Properties predicted by machine learning for possibly hypothetical materials

compound	symmetry	functional	result
CoP₄O₁₂	P2₁	ML-r2SCAN+U	gap to the next-higher conduction band in the same spin channel 0.0 eV
Sr₂CoPdO₅	Cmc2₁	ML-r²SCAN	gap to the next-higher conduction band in the same spin channel 0.1 eV
Sr₂AgAu₄Si₃	R-3m	ML-r²SCAN	Fermi-surface rms average of vF 7.2 ×10⁵ m/s
Sc₃MgPt₄	P4/mmm	ML-r²SCAN	V/N 17 Å³ per atom
Ba₃In₂O₇	C2/c	ML-r2SCAN+rVV10 shifted to the HSE06 gap	optical birefringence at 589 nm 0.08
Ra₃TiSn₂O₉	P-3m1	ML-r2SCAN shifted to the HSE06 gap	Abbe number (νd) 29
Li₂LaBiPb₄O₈	P4bm	ML-r2SCAN+rVV10	density of states effective mass for electrons 0.6 m_0
Sr₂CoTeO₆	Fm-3m	ML-r2SCAN+U	estimated volume deformation potential of the band gap aV -2.5 eV